Estimated by a model fitted to DFT

formula; space group; case; theory; remark; result
molybdenite (MoS2); P63/mmc; Ge_Mo-La_Mo complex; surrogate HSE06; -; binding energy in the neutral charge state 0.84 eV
4H-SiC; P63mc; B on C's site next to Lu on Si's site; estimated HSE06; shallow levels aren't counted; E(+2/+1) − E_VBM 0.18 eV